Machine-learning estimates, not calculations

V(110) on YF3(111) (β-YF3 structure) by surrogate r2SCAN+rVV10 (remark: this method failed a lab check: a work of adhesion's change between two substrates) -> interface separation energy 1.1 J/m^2
Sb$_{2}$Te$_{3}$(0001) deposited on hexagonal ZnS(0001)A by surrogate r2SCAN+rVV10 -> work of separation per unit area 0.4 J/m^2
Ba(110)/KTaO$_{3}$(110) by surrogate r2SCAN+rVV10 (remark: this method failed a lab check: a work of adhesion's change between two substrates) -> interface separation energy 1.3 J/m^2
YAg(111) deposited on BP(110) by surrogate r2SCAN+rVV10 (remark: this method failed a lab check: work of separation) -> work of separation per unit area 2.3 J/m^2
Tc(0001) deposited on ZrN(100) by surrogate r2SCAN+rVV10 -> work of separation per unit area 3.1 J/m^2
Hf$_{3}$AlN(001) deposited on PtO$_{2}$(010) by surrogate r2SCAN+rVV10 (remark: this method failed a lab check: work of separation) -> work of separation per unit area 6.6 J/m^2
Hf$_{5}$Si$_{3}$(0001) deposited on Rh(111) by surrogate r2SCAN+rVV10 -> work of separation per unit area 5.1 J/m^2
Cmcm BaPd(010) on F-43m HfPdSn(100) by surrogate r2SCAN+rVV10 (remark: this method failed a lab check: work of separation) -> work of separation per unit area 1.6 J/m^2
Ag(001) on B-ended MoB2(0001) (rhombohedral MoB2 structure) by surrogate r2SCAN+rVV10 (remark: this method has passed no lab check, and failed one on pairs that react) -> interface separation energy 2.3 J/m^2
Ba$_{4}$Ta$_{2}$O$_{9}$(10-12) deposited on CaTe(100) by surrogate r2SCAN+rVV10 -> work of separation per unit area 0.7 J/m^2
Cu(110) deposited on Gd$_{2}$BiO$_{2}$(103) by surrogate r2SCAN+rVV10 -> work of separation per unit area 1.5 J/m^2
Be(10-10) deposited on CdCN$_{2}$(01-12) by surrogate r2SCAN+rVV10 (remark: this method failed a lab check: work of separation) -> work of separation per unit area 1.3 J/m^2